Crystal & Theory & Remark & Φ$_{Bn}$ [eV] \\
\hline
hexagonal Hf(0001)/hexagonal AlN(11$\bar{2}$0) stack & ML-r²SCAN+rVV10 with HSE06 band edges & this method failed a lab check & 2.3 \\
cubic V$_3$Ge(110)/cubic GaP(110) stack & ML-r²SCAN+rVV10 with HSE06 band edges & this method failed a lab check & 1.3 \\
delafossite PtCoO$_2$(0001)/cubic GaN(100) stack & ML-r²SCAN+rVV10 with HSE06 band edges & this method failed a lab check & 1.3 \\
orthorhombic CaAg(010)/wurtzite-derived Mg$_2$PN$_3$(100) stack & ML-r²SCAN+rVV10 with HSE06 band edges & this method failed a lab check & 2.5 \\
rutile-type RuO$_2$(100)/tetragonal Nd$_2$O$_2$Te(102) stack & ML-r²SCAN+rVV10 with HSE06 band edges & this method failed a lab check; 4f levels left out & 2.1 \\
Im-3m Mo(100) on Pc Ag2ZnSiS4(010) & ML-r²SCAN+rVV10 with HSE06 band edges & this method failed a lab check & 1.2 \\
hexagonal WN(0001)/hexagonal AgCoO$_2$(0001) stack & ML-r²SCAN+rVV10 with HSE06 band edges & this method failed a lab check & 1.5 \\
D8m W$_5$Si$_3$(100)/orthorhombic perovskite KNbO$_3$(100) stack & ML-r²SCAN+rVV10 with HSE06 band edges & this method failed a lab check & 0.0 \\
hexagonal LaCu$_2$(10$\bar{1}$0)/trirutile MgSb$_2$O$_6$(001) stack, coincidence cell 2 & ML-r²SCAN+rVV10 with HSE06 band edges & this method failed a lab check & 0.0 \\
Pm-3m NdHg(100) on Pnma BaBr2(001) & ML-r²SCAN+rVV10 with HSE06 band edges & this method failed a lab check; 4f levels left out & 0.7 \\
P42/mnm MoO2(101) on P-1 CaGe2O5(010) & ML-r²SCAN+rVV10 with HSE06 band edges & this method failed a lab check & 0.6 \\
cubic CoSi$_2$(110)/layered perovskite Ca$_3$Ti$_2$O$_7$(100) stack & ML-r²SCAN+rVV10 with HSE06 band edges & this method failed a lab check & 0.5 \\
tetragonal NbTe$_4$(100)/tetragonal Ga$_2$AsP(100) [zincblende (110)] stack & ML-r²SCAN+rVV10 with HSE06 band edges & this method failed a lab check & 1.2 \\
cubic TaIr$_3$(100)/cubic Y$_3$Al$_5$O$_{12}$(110) stack & ML-r²SCAN+rVV10 with HSE06 band edges & this method failed a lab check & 2.0 \\
body-centered cubic Na(110)/trigonal AlPO$_4$(10$\bar{1}$0) stack & ML-r²SCAN+rVV10 with HSE06 band edges & this method failed a lab check & 0.8 \\
cubic Fe(100)/monoclinic Y$_2$Si$_2$O$_7$(110) stack & ML-r²SCAN+rVV10 with HSE06 band edges & this method failed a lab check & 1.8 \\
cubic CoSi(110)/orthorhombic CaNb$_2$O$_4$(100) stack & ML-r²SCAN+rVV10 with HSE06 band edges & this method failed a lab check & 1.7 \\
cubic LaS(100)/tetragonal GeO$_2$(110) stack & ML-r²SCAN+rVV10 with HSE06 band edges & this method failed a lab check & 0.1 \\
cubic LaRh$_2$(110)/tetragonal KAgO(110) stack, coincidence cell 2 & ML-r²SCAN+rVV10 with HSE06 band edges & this method failed a lab check & 0.3 \\
Fm-3m Au(111) on C2/c Y2SiO5(10-1) & ML-r²SCAN+rVV10 with HSE06 band edges & this method failed a lab check & 3.3 \\
Fm-3m Al(111) on Pnma LaInO3(110) & ML-r²SCAN+rVV10 with HSE06 band edges & this method failed a lab check & 1.0 \\
hexagonal V$_2$AlC(0001)/TiO$_2$(101) [I4$_1$/amd] stack, coincidence cell 2 & ML-r²SCAN+rVV10 with HSE06 band edges & this method failed a lab check & 0.1 \\
cubic YMg(100)/cubic CaSe(100) stack & ML-r²SCAN+rVV10 with HSE06 band edges & this method failed a lab check & 0.2 \\
CsCl-type YAg(111)/hexagonal InGaO$_3$(11$\bar{2}$0) stack & ML-r²SCAN+rVV10 with HSE06 band edges & this method failed a lab check & -0.2 \\